Calculated results with some random noise added

alpha-alumina, Ga_Al-Ge_Al associate
functional: approximate HSE
complex binding energy for p-type limit, EF = Ev (isolated defects minus complex): 0.09 eV

zinc-blende indium phosphide, S_P-V_In associate
functional: approximate HSE
remark: S_P–v_In(+1) can rearrange into a lower defect; S_P–v_In can rearrange into a lower defect; v_In(0) can rearrange into a lower defect; the host may rearrange around v_In(0); v_In can rearrange into a lower defect
complex binding energy for p-type limit, EF = Ev (isolated defects minus complex): 0.55 eV

diamond cubic silicon in Fd-3m, Zn_Si-Zn_Si associate
functional: approximate HSE
complex binding energy for (Zn_Si-Zn_Si)× formed from Zn_Si× + Zn_Si× (isolated defects minus complex): 1.52 eV

monoclinic zirconia in P21/c, N_O-Ti_Zr associate
functional: approximate HSE
complex binding energy for (N_O-Ti_Zr)•• formed from N_O•• + Ti_Zr× (isolated defects minus complex): 0.55 eV

wurtzite gallium nitride, Ca_Ga-Cd_Ga associate
functional: approximate HSE
complex binding energy for (Ca_Ga-Cd_Ga)• formed from Ca_Ga• + Cd_Ga× (isolated defects minus complex): -0.06 eV

bixbyite indium oxide, Ge_In-Zr_In associate
functional: approximate HSE
complex binding energy for (Ge_In-Zr_In)•• formed from Ge_In• + Zr_In• (isolated defects minus complex): -0.73 eV

4H-SiC in P63mc, vacancy of C next to a vacancy of Si
functional: approximate HSE
remark: v_Si can rearrange into a lower defect
complex binding energy for p-type limit, EF = Ev (isolated defects minus complex): 2.13 eV